{"compound": "Sc3GaO", "space_group": "No. 221", "method": "ML-DFT (r2SCAN)", "650 nm reflectance [%]": 56.6}
{"compound": "Y9BeGa3Ge3Se22", "space_group": "No. 173", "method": "ML-r2SCAN+rVV10 and r2SCAN", "binding energy of the hole polaron [meV]": 42}
{"compound": "MnIn6Ga2Ni3Pt4O24", "space_group": "Pmn21", "method": "ML-r2SCAN+U", "maximum on-site magnetic moment [Bohr magnetons]": 3.85}
{"compound": "La4CuSn8", "space_group": "Pmm2", "method": "ML-DFT (r2SCAN)", "average volume per atom [Å3/atom]": 28.6}
{"compound": "Rb2PtI2Br4", "space_group": "No. 139", "method": "ML-r2SCAN with spin–orbit coupling", "coefficient α of the SOC-induced valence-band spin splitting [eV Å]": 0.0000}
{"compound": "TiPdAu2", "space_group": "F-43m", "method": "ML-DFT (r2SCAN)", "bulk modulus B [GPa]": 173}
{"compound": "MgHf2Ir3", "space_group": "No. 123", "method": "ML-DFT (r2SCAN)", "T_lum (film thickness 10 nm) [%]": 28.1}
{"compound": "BaPtIrO6", "space_group": "No. 149", "system": "T/K = 300", "method": "ML-DFT (r2SCAN)", "median mean free path of heat carriers [nm]": 22.5}
{"compound": "Ag4TePt4Au4S", "space_group": "No. 65", "method": "ML-DFT (r2SCAN)", "reflectivity at the dip [%]": 48.1}
{"compound": "BaLu2PtO6", "space_group": "P21/c", "method": "ML-hybrid DFT (HSE06)", "predicted lowest direct bandgap [eV]": 3.81}
{"compound": "MnMg2WO7", "space_group": "P-1", "method": "ML-r2SCAN+U", "valence-band density-of-states effective mass [m_0]": 5.7}
{"compound": "BaAlSiO4F", "space_group": "No. 15", "system": "substitutional chlorine impurity at the oxygen site, at the chemical potential limit most favorable to the defect", "method": "ML-r2SCAN with HSE06 band edges", "remark": "further charges may be stable", "formation energy at the VBM for charge state -1 [eV]": 9.17}
{"compound": "ScTiN2", "space_group": "No. 123", "method": "ML-DFT (r2SCAN)", "solar absorptance at zero transmittance [%]": 45.3}
{"compound": "Sr2TlVO6", "space_group": "No. 225", "method": "ML-r2SCAN shifted to the HSE06 gap", "Abbe number": 8.6}
{"compound": "Hf4AlC2Ge", "space_group": "No. 187", "method": "ML-DFT (r2SCAN)", "450 nm reflectance [%]": 43.8}
{"compound": "Sc4Ti2Si2S7O7", "space_group": "No. 14", "method": "ML-r2SCAN with spin–orbit coupling", "spin-splitting parameter α of the conduction band [eV Å]": 0.0000}
{"compound": "La10Ga8Ir6Ru3", "space_group": "No. 12", "method": "ML-DFT (r2SCAN)", "maximum plasma frequency [eV]": 2.69}
{"compound": "BaLaNaS3", "space_group": "Pnma", "method": "ML-r2SCAN+rVV10", "predicted lowest direct bandgap [eV]": 2.58}
{"compound": "ScMn3Mg12", "space_group": "No. 123", "method": "ML-DFT (r2SCAN)", "spontaneous magnetization [T]": 0.367}
{"compound": "LaGaSn3", "space_group": "No. 107", "method": "ML-DFT (r2SCAN)", "transverse acoustic velocity [km s⁻¹]": 1.28}
{"compound": "SrPt2ZnSi2", "space_group": "No. 164", "method": "ML-DFT (r2SCAN)", "volume-specific absorption cross-section σ_abs/V of a small sphere in H₂O (700–1350 nm) [μm²/μm³]": 3.69}
{"compound": "FeNb5O14", "space_group": "No. 2", "method": "ML-r2SCAN with spin–orbit coupling", "spin-splitting parameter α of the conduction band [eV Å]": 0.0000}
{"compound": "Sc2Pd5Ge3", "space_group": "No. 36", "method": "ML-DFT (r2SCAN)", "C33 [GPa]": 189}
{"compound": "ordered Sr0.5Ca0.5S", "space_group": "No. 166", "system": "T/K = 300", "method": "ML-r2SCAN+rVV10", "heat-capacity-weighted anharmonic linewidth (% of frequency)": 0.95}